None of the values below was calculated or measured; each is a machine-learned estimate of what the named method would yield. Some random noise has been added.

The estimated r2SCAN number for the segregation energy (negative when the best interface site is more stable than a site inside the semiconductor) of an interstitial Na atom at the interface between Tl and Si(001) (remark: an idealized interface) is -1.8 eV.
In the estimated r2SCAN description of Ta at an interstitial site placed at the Sc2Pt-on-Si(001) interface (remark: an idealized interface), the energy of segregation (dopant at the optimal interface site minus dopant in the semiconductor) is -2.1 eV.
In this work, the interface segregation energy for an extra Fe atom between lattice sites placed at the BeAu-on-Si(111) interface (remark: an idealized interface) at the estimated r2SCAN level is -1.40 eV.
We consider C occupying one Si site at the Nb5Si3/SiGe(001) interface (remark: an idealized interface), for which the estimated r2SCAN interface segregation energy is -2.0 eV.
The estimated r2SCAN functional places the segregation energy (dopant energy at the best interface site minus that inside the semiconductor) for substitutional Mg sitting between the amorphous AlLaO3 film and the Ge(001) surface (remark: an idealized interface; a learned potential made the glass) at -2.1 eV.
If you need the interfacial dopant segregation energy for the Y3Si5/SiGe(110) heterointerface hosting the Zn-on-Si substitution (remark: an idealized interface), estimated r2SCAN gives -1.0 eV.
Checked the estimated r2SCAN dopant segregation energy (positive if the dopant prefers the semiconductor interior to every interface site) for interstitial Na at an interface site in the Zr3Au/Ge(001) stack (remark: an idealized interface) and got -1.27 eV.
As for substitutional Al at the amorphous Lu0.8Ti0.2O1.6/Si(001) interface (remark: an idealized interface; a learned potential made the glass), the segregation energy (energy change on moving the dopant from inside the semiconductor to its most stable interface site) with estimated r2SCAN comes out at -1.1 eV.
For the dopant segregation energy (positive if the dopant prefers the semiconductor interior to every interface site) of Bi on the Si sublattice placed at the amorphous ScTaO4-on-Si(001) interface (remark: an idealized interface; a learned potential made the glass), estimated r2SCAN yields -0.52 eV.
As for Ga substituting for Si at the buried interface of TaGe2-covered Si(110) (remark: an idealized interface), the interfacial dopant segregation energy with estimated r2SCAN comes out at -1.0 eV.
For the best-site segregation energy of Co at an interstitial site at the buried interface of amorphous SiO1.22N0.52-covered Si(001) (remark: an idealized interface; a learned potential made the glass), estimated r2SCAN yields -0.05 eV.
The estimated r2SCAN number for the dopant segregation energy (positive if the dopant prefers the semiconductor interior to every interface site) of a single B interstitial at the interface of Sr on Si(001) (remark: an idealized interface) is about -2.6 eV.
Checked the estimated r2SCAN dopant segregation energy for a single P atom replacing Si at the buried interface of Os-covered SiGe(001) (remark: an idealized interface) and got -0.7 eV.
The value we adopt for the estimated r2SCAN interfacial segregation energy (energy at the preferred interface site, taking the semiconductor interior as zero) of Zr at an interstitial site at the buried interface of Ni5Ga3 (relaxed from COD 1523251)-covered Si(001) (remark: an idealized interface) is about -2.6 eV.
The entry for a substitutional In atom sitting between the TaNi2Ga film and the Si(110) surface (remark: an idealized interface) records the estimated r2SCAN segregation energy (negative when the best interface site is more stable than a site inside the semiconductor) as about -1.1 eV.
At the estimated r2SCAN level, the segregation energy (energy change on moving the dopant from inside the semiconductor to its most stable interface site) for an interstitial Zn atom at the BaSi (relaxed from COD 2311051)/Ge(111) interface (remark: an idealized interface) is -2.3 eV.
